Estimated by a model fitted to DFT

We ran ML-estimated r2SCAN+rVV10 on a B$_{6}$As(01$\bar{1}$2)/LiRhO$_{2}$(0001) junction and found that its work of interfacial separation is 1.91 J/m^2.

When R-3m KYS2(10-14) on P63/mmc MoSe2(0001) is calculated with ML-estimated r2SCAN+rVV10, the work of interfacial separation is 0.32 J/m^2.